* ordered K<sub>0.5</sub>Li<sub>0.5</sub>Ga<sub>3</sub>SnTe<sub>5</sub>Se (P-1, triclinic): ML-HSE06 estimated energy gap 1.83 eV
* BaPtP<sub>2</sub>O<sub>7</sub> (Pnma, orthorhombic): ML-HSE06 estimated energy gap 2.91 eV